LiTlSiO4 (Pnma, no. 62), neutral V(O), O-rich
functional: ML-DFT (r2SCAN)
formation energy E_f: 2.71 eV

rhodium (Rh), Ge at infinite dilution
functional: ML-DFT (r2SCAN)
solution energy referenced to the solute's elemental chemical potential: -0.80 eV